Machine-learning estimates:

[ML-r2SCAN] Th9SbPdSe4S6 (P3m1, #156), neutral vacancy on the Pd sublattice, Pd-rich: unrelaxed defect formation energy = 1.91 eV
[ML-r2SCAN] Hf12Zr6Zn8In4Pd21 (Im-3m): imaginary dielectric function ε2 (interband only) at 3 eV = 12.4
[ML-r2SCAN] melt-quenched amorphous Fe45B32Mo19C4 (remark: a learned potential made the glass): mean coordination number ⟨r⟩ = 11.5
[ML-r2SCAN+U] CeBr2O4Cl (P-1, #2), (0 1 1) surface plane: energy of filled surface states above the top of the valence band = 0.225 eV
[ML-r2SCAN+rVV10] Zn2Ti2SbAs3 (C2, #5), at 300 K: 50% thermal conductivity accumulation frequency = 44.3 cm-1
[ML-r2SCAN shifted to the HSE06 gap] Na3Ti2Cd2AgTe8 (C2/c, #15): birefringence at 589 nm = 0.55
[ML-r2SCAN] Ca2Ti3Pt3C5 (P4_12_12, #92): imaginary dielectric function ε2 (interband only) at 2 eV = 13.9
[ML-r2SCAN] Sc5PdNb3 (P6_3/mcm, #193): solar energy absorption of an opaque layer = 38.7 %